Neither calculated nor measured, every value below is a machine-learned model's estimate of what the named method would find. Some random noise has been added.

With surrogate HSE06, the pairwise binding energy for the nearest-neighbour pair of an extra Zr atom between lattice sites and Ga occupying one Ti site in rutile TiO2 (remark: all defects neutral) is 4.0 eV.
Evaluating the binding energy (separated minus paired, all defects neutral) for a defect pair in Si (Fd-3m) with substitutional Hf next to interstitial C with surrogate HSE06 gives 2.43 eV.
When the Bi(0001)-on-Al-ended V2AlC(0001) (211 MAX structure) interface carrying Cr at a coverage of 0.43 ML (remark: not checked against measurements) is treated with surrogate r2SCAN, the relaxed interfacial work of separation is about 0.8 J/m2.
At the surrogate r2SCAN level, the energy of segregation (dopant at the optimal interface site minus dopant in the semiconductor) for a single Ag interstitial at the plane of contact between amorphous Y0.6B0.4O1.5 and Si(001) (remark: an idealized interface; a learned potential made the glass) is -0.57 eV.
The table lists the surrogate HSE06 defect-pair binding energy (all species neutral, positive for attraction) for N at a site normally held by Se and Ag on the W sublattice in adjacent positions in the bulk 2H-WSe2 lattice as 0.39 eV.
Surrogate r2SCAN puts the work of separation for the Tl(0001)/ζ-Fe2N-type W2C(101) stack with 3.1 atoms/nm² of O between the layers (remark: not checked against measurements) at 1.1 J/m2.
Entry for an interstitial Pt atom with H occupying one Si site as its nearest neighbour in SiGe: surrogate HSE06 binding energy (neutral pair relative to its separate neutral parts, positive if bound) = 2.9 eV.
For Nb at an interstitial site as a nearest neighbour of substitutional H on the Ge site in germanium, the surrogate HSE06 defect-pair binding energy (all species neutral, positive for attraction) is 2.6 eV.
For a system consisting of an interface between Sr and Si(111) containing a substitutional Se atom (remark: an idealized interface), the surrogate r2SCAN segregation energy per atom (most stable interface position minus a position inside the semiconductor) is -2.6 eV.
The segregation energy (best interface site versus semiconductor bulk, negative values favour pile-up) that surrogate r2SCAN assigns to the C-on-Si substitution at the buried interface of RuO2-covered SiGe(110) (remark: an idealized interface) is about -1.1 eV.
If you need the pairing energy (isolated neutral defects minus neutral pair, positive if bound) for B substituting for Zr paired with As occupying one Zr site at nearest-neighbour distance in monoclinic ZrO2, surrogate HSE06 gives about 3.7 eV.
The short answer is that the surrogate r2SCAN interfacial dopant segregation energy for Be on the Si sublattice at the interface of Si(111) with an overlayer of Ta5Si3 (remark: an idealized interface) is -2.4 eV.
When interstitial Zn at the interface that Si(110) forms with ZrSi (remark: an idealized interface) is treated with surrogate r2SCAN, the solute segregation energy (energy with the dopant at its preferred interface site less that with it in the semiconductor) is -2.02 eV.
Surrogate r2SCAN interface segregation energy (referenced to the dopant inside the semiconductor, negative if the best interface site attracts it) for the Ti2N/Ge(001) heterointerface hosting the Ni interstitial (remark: an idealized interface): about -2.0 eV.
